Predictions of a model fitted to DFT for known or invented materials.

Compound, Symmetry, Functional, Stiffness coefficient c66 [GPa]
CuGe2GaS4, No. 1, ML-r²SCAN, 30.6
In5Mg, No. 1, ML-r²SCAN, 8.9
AuPdSr2Sb2, No. 2, ML-r2SCAN+rVV10, 36.0
MFM-300(V(III)) (C16H8O10V2), -, ML-r2SCAN+rVV10, 12.2
Zn3RhZr4, No. 123, ML-r²SCAN, 65.5
Mg6Sc13Fe2Cu20Si3, I-4m2, ML-r²SCAN, 41.5
Ge8Ir, No. 139, ML-r²SCAN, 48.1
SnGaPd2Sr, No. 129, ML-r²SCAN, 11.3
TiMn2V3O12, No. 2, ML-r2SCAN+U, 46.8
Ca5Mn2V10Ga2Sn, P4mm, ML-r²SCAN, 44.9
Co5Sr6O15, No. 1, ML-r2SCAN+U, 63.7
La2PtSi2, C2/m, ML-r²SCAN, 41.4
CsTeMoF8, No. 88, ML-r²SCAN, 9.8
Au11Pd6CuZn2, No. 139, ML-r²SCAN, 44.8
PrIr2Si2, I4/mmm, ML-r²SCAN, 154.1
Ga3PtSc4, No. 25, ML-r²SCAN, 88.5
Li3Ir5, Cmmm, ML-r²SCAN, 110.5
Ir2NbTi3, No. 99, ML-r²SCAN, 93.4
NbGaMg2N4, No. 6, ML-r²SCAN, 67.4
Ta5GaSn2, I4/mcm, ML-r²SCAN, 97.5
SrCaZrAgCl8, Cm, ML-r²SCAN, 9.7
Ga2YCa, No. 10, ML-r²SCAN, 43.2
Ca2Ge3RuAl4, P-4m2, ML-r²SCAN, 39.1
Al5Ag2Ta, No. 51, ML-r²SCAN, 70.1
Hf2CaN, Pnna, ML-r²SCAN, 53.5
Pd4Sn, No. 87, ML-r²SCAN, 45.4
RuBa3Si3, No. 12, ML-r²SCAN, 20.3
Mg(AsH6)2, P-1, ML-r2SCAN+U+rVV10, 7.7
In4Ag2Sr3, No. 12, ML-r²SCAN, 27.4
Ir4La3Ge4, No. 71, ML-r²SCAN, 58.8
Mn2NiP2, No. 139, ML-r²SCAN, 68.7
RhPd2Bi, Pmma, ML-r2SCAN+rVV10, 46.9